Surrogate-model predictions (not first-principles results):

crystal & functional & remark & W$_{sep}$ [J/m²] \\
\hline
P6/mmm NbB2(10-11) on Fm-3m LiF(100) & ML-r2SCAN+rVV10 & this method failed a lab check & 0.46 \\